silicon(001) covered by TiFe, with interfacial N by ML-r2SCAN => interfacial energy γ 0.36 J/m2
Sc3Si5 on CdSe(0001) by ML-r2SCAN => interfacial energy γ -0.77 J/m2
6H-SiC(000-1) covered by TaIr by ML-r2SCAN => interfacial energy γ 1.40 J/m2
zinc selenide (001) covered by LaRu2 by ML-r2SCAN => interfacial energy γ -1.71 J/m2
PdBi2 on AlSb(001) by ML-r2SCAN => interfacial energy γ 0.52 J/m2
CdZnTe2(001) covered by La5Si3 by ML-r2SCAN => interfacial energy γ -1.42 J/m2
F-terminated diamond(111) covered by Er3Si5 by ML-r2SCAN => interfacial energy γ -5.12 J/m2
CoSi2 on CdTe(110) by ML-r2SCAN => interfacial energy γ 1.57 J/m2
InGaP2(001) covered by yttrium antimonide by ML-r2SCAN => interfacial energy γ -0.01 J/m2
Ga2AsP(001) covered by trinickel boride by ML-r2SCAN => interfacial energy γ 0.99 J/m2
CrSi on diamond(110) by ML-r2SCAN => interfacial energy γ 3.97 J/m2
Ta5As4 on InAlAs2(001) by ML-r2SCAN => interfacial energy γ 1.08 J/m2